{"formula": "CdZnS2", "sg": "P-4m2, #115", "case": "point defect S_{i}", "xc": "ML-r2SCAN+rVV10 with HSE06 band edges", "remark": "further charges may be stable", "transition level above valence band (+1/0) [eV]": 0.53}
{"formula": "Ba2RaCu3Se6O18", "sg": "P21/m, #11", "case": "point defect Si_{Cu}", "xc": "ML-HSE06", "remark": "further charges may be stable", "transition level above valence band (+1/0) [eV]": 2.56}
{"formula": "hafnium disulfide", "sg": "R-3m, #166", "case": "point defect Nb_{Hf}", "xc": "ML-r2SCAN+rVV10 with HSE06 band edges", "remark": "further charges may be stable", "transition level above valence band (+1/0) [eV]": 1.02}
{"formula": "K2GeSe3", "sg": "P-1, #2", "case": "point defect Sb_{Ge}", "xc": "ML-HSE06", "remark": "further charges may be stable", "transition level above valence band (+1/0) [eV]": 1.24}
{"formula": "cooperite (platinum(II) sulfide)", "case": "point defect F_{S}", "xc": "ML-r2SCAN with HSE06 band edges", "remark": "further charges may be stable", "transition level above valence band (+1/0) [eV]": 1.39}
{"formula": "CuBO2", "sg": "I-42d, #122", "case": "point defect N_{O}", "xc": "ML-r2SCAN with HSE06 band edges", "remark": "further charges may be stable", "transition level above valence band (+1/0) [eV]": 0.45}
{"formula": "TiV2O6", "sg": "I4/mmm, #139", "case": "point defect Ni_{V}", "xc": "ML-r2SCAN with HSE06 band edges", "remark": "further charges may be stable", "transition level above valence band (+1/0) [eV]": 0.76}
{"formula": "Ni3SiO5", "sg": "P4/nmm, #129", "case": "point defect P_{O}", "xc": "ML-HSE06", "remark": "further charges may be stable", "transition level above valence band (+1/0) [eV]": 1.44}
{"formula": "lithium phosphate", "sg": "Pmn21, #31", "case": "point defect Mg_{Li}", "xc": "ML-r2SCAN with HSE06 band edges", "remark": "further charges may be stable", "transition level above valence band (+1/0) [eV]": 7.29}
{"formula": "silver ditungstate", "sg": "P-1, #2", "case": "point defect Cl_{O}", "xc": "ML-r2SCAN with HSE06 band edges", "remark": "further charges may be stable", "transition level above valence band (+1/0) [eV]": 2.13}
{"formula": "Sr2Zr3O8", "sg": "C2/m, #12", "case": "zirconium-site vanadium", "xc": "ML-r2SCAN with HSE06 band edges", "remark": "further charges may be stable", "transition level above valence band (+1/0) [eV]": 2.67}
{"formula": "BaCuP2O7", "sg": "P-1, #2", "case": "point defect Ba_{i}", "xc": "ML-DD-RSH-CAM", "remark": "further charges may be stable", "transition level above valence band (+1/0) [eV]": 4.88}
{"formula": "Pb5V3O12F", "sg": "P63/m", "case": "F vacancy", "xc": "ML-r2SCAN with HSE06 band edges", "remark": "further charges may be stable", "transition level above valence band (+1/0) [eV]": 3.20}
{"formula": "NaAg3Hf2O6", "sg": "P6322, #182", "case": "point defect H_{i}", "xc": "ML-r2SCAN with HSE06 band edges", "remark": "further charges may be stable", "transition level above valence band (+1/0) [eV]": 2.54}
{"formula": "Cs2La4SnP2Se12", "sg": "P-1, #2", "case": "point defect Nb_{P}", "xc": "ML-HSE06", "remark": "further charges may be stable", "transition level above valence band (+1/0) [eV]": 0.89}
{"formula": "CaBe4SnO7", "sg": "P63mc, #186", "case": "point defect Al_{Be}", "xc": "ML-HSE06", "remark": "further charges may be stable", "transition level above valence band (+1/0) [eV]": 5.49}